Machine-learning estimates, not calculations

Sr3Sn2O7(100) on a RuAl2(001) substrate by ML-estimated r2SCAN+rVV10 -> interface separation energy 0.9 J m-2